| compound | space group | theory | elastic modulus c13 [GPa] |
|---|---|---|---|
| RhPd2Sb4 | C2/m | ML-r²SCAN | 75 |
| LuRuB2 | Pnma | ML-r²SCAN | 135 |